compound; functional; remark; n-type barrier height [eV]
P6₃/mmc neodymium(0001) contact to Ima2 Sr₂In₂O₅(100); ML-r2SCAN+rVV10 with HSE06 band edges; "this method failed a lab check; 4f levels left out"; -0.16
P6̄2m tantalum nitride (101̄1) contact to Cm AlGa₃N₄(010) [wurtzite (11-20)]; ML-r2SCAN+rVV10 with HSE06 band edges; this method failed a lab check; 1.17
Pnma zirconium monogermanide (001) contact to I4₁/a BaAu₂O₄(110); ML-r2SCAN+rVV10 with HSE06 band edges; this method failed a lab check; 0.95
P3̄m1 platinum diselenide (0001) contact to Pnma strontium hydride (100); ML-r2SCAN+rVV10 with HSE06 band edges; this method failed a lab check; 2.84
P4₂/mnm chromium dioxide (110) contact to P4mm barium titanate (100); ML-r2SCAN+rVV10 with HSE06 band edges; this method failed a lab check; 1.86
Cmcm nickel monoboride (110) contact to Fm3̄m zirconia(111); ML-r2SCAN+rVV10 with HSE06 band edges; this method failed a lab check; 1.38
Fm3̄m aluminum(110) contact to P2₁/m hafnium trisulfide (001); ML-r2SCAN+rVV10 with HSE06 band edges; this method failed a lab check; 0.23
Fm3̄m copper(111) contact to P3̄m1 calcium magnesium nitride (0001); ML-r2SCAN+rVV10 with HSE06 band edges; this method failed a lab check; 2.48
Pm3̄m ErMg(100) contact to P6₃/mmc scandium oxysulfide (0001); ML-r2SCAN+rVV10 with HSE06 band edges; "this method failed a lab check; 4f levels left out"; 0.38
Cmcm ZrSi(111) on Pnma Sr2Si(010); ML-r2SCAN+rVV10 with HSE06 band edges; this method failed a lab check; 0.28
Fm3̄m copper(100) contact to Fm3̄m magnesium oxide (100); ML-r2SCAN+rVV10 with HSE06 band edges; this method failed a lab check; 3.37
P6/mmm NbAu₂(101̄0) contact to I4̄2d CuBSe₂(110); ML-r2SCAN+rVV10 with HSE06 band edges; this method failed a lab check; 1.45